Formula  Method  Remark  Result
PbSnO3/Ba0.5Sr0.5TiO3 heterojunction, strained to LaGaO3 (001)  an ML model of a dielectric-dependent hybrid + SOC  this method failed a lab check  valence band offset (PbSnO3 relative to Ba0.5Sr0.5TiO3) 0.30 eV
Sr0.5Pb0.5Zr0.75Ti0.25O3/PbSn0.5Ti0.5O3 heterojunction, strained to Ba0.5Pb0.5TiO3 (001)  an ML model of a dielectric-dependent hybrid + SOC  this method failed a lab check  valence band offset (Sr0.5Pb0.5Zr0.75Ti0.25O3 relative to PbSn0.5Ti0.5O3) 0.14 eV
β-(In0.125Ga0.875)2O3/β-AlIn0.5Ga0.5O3 heterojunction, strained to β-Al0.25Ga1.75O3 (010)  an ML model of a dielectric-dependent hybrid + SOC  this method failed a lab check  valence band offset (β-In0.25Ga1.75O3 relative to β-AlIn0.5Ga0.5O3) 0.01 eV
NaTaO3/Ba0.5Sr0.5HfO3 heterojunction, strained to Ba0.5Pb0.5Zr0.5Sn0.5O3 (001)  an ML model of a dielectric-dependent hybrid + SOC  this method failed a lab check  valence band offset (NaTaO3 relative to Ba0.5Sr0.5HfO3) 0.49 eV
BaZrO3/K0.5Ag0.5NbO3 heterojunction, strained to PrScO3 (001)  an ML model of a dielectric-dependent hybrid + SOC  this method failed a lab check  valence band offset (BaZrO3 relative to K0.5Ag0.5NbO3) -0.70 eV
PbHf0.75Ti0.25O3/Sr0.5Pb0.5ZrO3 heterojunction, strained to CaSnO3 (001)  an ML model of a dielectric-dependent hybrid + SOC  this method failed a lab check  valence band offset (PbHf0.75Ti0.25O3 relative to Sr0.5Pb0.5ZrO3) -0.07 eV
PbHf0.5Sn0.5O3/Ba0.5Sr0.5TiO3 heterojunction, strained to SrTiO3 (001)  an ML model of a dielectric-dependent hybrid + SOC  this method failed a lab check  valence band offset (PbHf0.5Sn0.5O3 relative to Ba0.5Sr0.5TiO3) 0.44 eV
AgTaO3/La0.5Y0.5ScO3 heterojunction, strained to BaSn0.5Ge0.5O3 (001)  an ML model of a dielectric-dependent hybrid + SOC  this method failed a lab check  valence band offset (AgTaO3 relative to La0.5Y0.5ScO3) 0.59 eV
β-(Al0.75In0.25)2O3/β-Al0.5In0.25Ga1.25O3 heterojunction, strained to β-Al0.25Ga1.75O3 (010)  an ML model of a dielectric-dependent hybrid + SOC  this method failed a lab check  valence band offset (β-Al1.5In0.5O3 relative to β-Al0.5In0.25Ga1.25O3) -0.33 eV
AgTaO3/SrHf0.5Ti0.5O3 heterojunction, strained to SrSnO3 (001)  an ML model of a dielectric-dependent hybrid + SOC  this method failed a lab check  valence band offset (AgTaO3 relative to SrHf0.5Ti0.5O3) 0.75 eV
AgTaO3/AgSbO3 heterojunction, strained to BiAl0.25Sc0.75O3 (001)  an ML model of a dielectric-dependent hybrid + SOC  this method failed a lab check  valence band offset (AgTaO3 relative to AgSbO3) -0.07 eV
SrHfO3/NaTa0.25Sb0.75O3 heterojunction, strained to NdScO3 (001)  an ML model of a dielectric-dependent hybrid + SOC  this method failed a lab check  valence band offset (SrHfO3 relative to NaTa0.25Sb0.75O3) 0.01 eV
PbZr0.25Ge0.75O3/AgNbO3 heterojunction, strained to SrTiO3 (001)  an ML model of a dielectric-dependent hybrid + SOC  this method failed a lab check  valence band offset (PbZr0.25Ge0.75O3 relative to AgNbO3) -0.11 eV
Y0.5Bi0.5Sc0.5In0.5O3/NaSbO3 on SrTiO3(001)  an ML model of a dielectric-dependent hybrid + SOC  this method failed a lab check  valence band offset (Y0.5Bi0.5Sc0.5In0.5O3 relative to NaSbO3) 1.77 eV
BiAl0.5Sc0.5O3/K0.5Ag0.5Ta0.5Sb0.5O3 heterojunction, strained to Ba0.5Pb0.5TiO3 (001)  an ML model of a dielectric-dependent hybrid + SOC  this method failed a lab check  valence band offset (BiAl0.5Sc0.5O3 relative to K0.5Ag0.5Ta0.5Sb0.5O3) 0.72 eV
NaSbO3/Ba0.5Pb0.5Zr0.5Ge0.5O3 heterojunction, strained to PrScO3 (001)  an ML model of a dielectric-dependent hybrid + SOC  this method failed a lab check  valence band offset (NaSbO3 relative to Ba0.5Pb0.5Zr0.5Ge0.5O3) -1.04 eV
β-Al0.5In0.25Ga1.25O3/β-(Al0.75In0.25)2O3 heterojunction, strained to β-Ga2O3 (001)  an ML model of a dielectric-dependent hybrid + SOC  this method failed a lab check  valence band offset (β-Al0.5In0.25Ga1.25O3 relative to β-Al1.5In0.5O3) 0.34 eV
BaTiO3/SrHfO3 heterojunction, strained to SrTiO3 (001)  an ML model of a dielectric-dependent hybrid + SOC  this method failed a lab check  valence band offset (BaTiO3 relative to SrHfO3) 0.83 eV
β-(Al0.25Ga0.75)2O3/β-(In0.25Ga0.75)2O3 heterojunction, strained to β-Al0.25Ga1.75O3 (010)  an ML model of a dielectric-dependent hybrid + SOC  this method failed a lab check  valence band offset (β-Al0.5Ga1.5O3 relative to β-In0.5Ga1.5O3) -0.01 eV
β-(Al0.375Ga0.625)2O3/β-AlIn0.5Ga0.5O3 heterojunction, strained to β-Ga2O3 (010)  an ML model of a dielectric-dependent hybrid + SOC  this method failed a lab check  valence band offset (β-Al0.75Ga1.25O3 relative to β-AlIn0.5Ga0.5O3) 0.07 eV
SrHfO3/KTa0.25Nb0.75O3 heterojunction, strained to SrTiO3 (001)  an ML model of a dielectric-dependent hybrid + SOC  this method failed a lab check  valence band offset (SrHfO3 relative to KTa0.25Nb0.75O3) -0.21 eV
PbHf0.25Ti0.75O3/La0.5Bi0.5Al0.25Sc0.75O3 on KTa0.75Sb0.25O3(001)  an ML model of a dielectric-dependent hybrid + SOC  this method failed a lab check  valence band offset (PbHf0.25Ti0.75O3 relative to La0.5Bi0.5Al0.25Sc0.75O3) 0.16 eV
Ca0.5Pb0.5HfO3/Sr0.5Ca0.5Hf0.75Sn0.25O3 heterojunction, strained to LaInO3 (001)  an ML model of a dielectric-dependent hybrid + SOC  this method failed a lab check  valence band offset (Ca0.5Pb0.5HfO3 relative to Sr0.5Ca0.5Hf0.75Sn0.25O3) 1.46 eV
SrHf0.5Ti0.5O3/K0.5Ag0.5Ta0.75Sb0.25O3 heterojunction, strained to GdScO3 (001)  an ML model of a dielectric-dependent hybrid + SOC  this method failed a lab check  valence band offset (SrHf0.5Ti0.5O3 relative to K0.5Ag0.5Ta0.75Sb0.25O3) -0.11 eV